ML estimates for possibly hypothetical materials (not simulated directly).

With ML-r²SCAN, we obtain for ScCu2Ga on H-terminated diamond(111) an interface energy of 0.09 J/m².
Calculations on 1L-BiOCl contacted by Cu(100) with ML-r2SCAN+rVV10 with HSE06 band edges (remark: this method failed a lab check) yield an electron barrier of -0.37 eV.
Calculations on cubic OY (Fm-3m) with ML-r²SCAN yield a plasma frequency of 6.78 eV.
Calculations on amorphous Si51Y40Mg9 oxide with ML-r²SCAN (remark: a learned potential made the glass) yield a formation energy of -3.29 eV/atom.
With ML-r²SCAN, we obtain for an YIr2/BeTe(001) Schottky contact an interface energy of 0.41 J/m².
With ML-r2SCAN+rVV10, we obtain for Al-Sc-O-N glass (cation ratio Al:Sc = 90:10, N/(N+O) = 0.13) (remark: a learned potential made the glass) a formation energy of -3.01 eV/atom.
With ML-r2SCAN on a learned potential's paths, we obtain for sulfur vacancy migration in rhombohedral Fe3S2Sn2 (R-3m) (path: the easiest) a migration barrier of 1.65 eV.
Calculations on 1L-h-BN contacted by Ag(100) with ML-r2SCAN+rVV10 yield a unrelaxed work of separation of 0.39 J/m².
With ML-r²SCAN, we obtain for tetragonal Al4Co3Li2 (I4/mmm) a bulk modulus of 58 GPa.
Calculations on Si19NiGe2Pd19Pb (R3m) with ML-r²SCAN yield a shear modulus of 51 GPa.
With ML-r²SCAN, we obtain for Cd in Mo at 400 K a free energy of segregation to grain boundaries of -1.04 eV.
With ML-r2SCAN+rVV10 with HSE06 band edges, we obtain for Ta(110) on KCl(001) an electron barrier of 1.86 eV.
With ML-r2SCAN+rVV10 with HSE06 band edges, we obtain for a TaN(10-10) [P-6m2]/tetragonal Cu2CdSiTe4(001) stack (remark: this method failed a lab check) an electron barrier of 1.11 eV.
With ML-r²SCAN, we obtain for monoclinic B2Ge4O11 (C2/m) (remark: without LO-TO splitting) a highest zone-center phonon frequency of 1333 cm-1.
With ML-r²SCAN, we obtain for the tetragonal Au8Pd10Y2Zn13(100) surface (P42/mmc) a surface energy of 1.22 J/m2.
Calculations on copper containing dissolved oxygen at 700 kelvin with ML-r²SCAN yield a free energy of segregation to grain boundaries of -0.82 eV.